1. NaBi3O5 (C2/m, no. 12): ML-r²SCAN high-frequency dielectric constant ε∞ 5.2
2. barium selenide (BaSe) (Cmcm, no. 63), (001) slab: ML-r²SCAN+rVV10 surface energy γ 0.6 J/m^2
3. amorphous Hf1O1.22N0.52 on 4H-SiC: ML-r²SCAN with hybrid band edges (remark: a learned potential made the glass; this method failed a lab check) electron injection barrier 0.2 eV
4. Sr3LaTe4 (Pm-3m, no. 221): ML-r²SCAN estimated band-gap energy 0.0 eV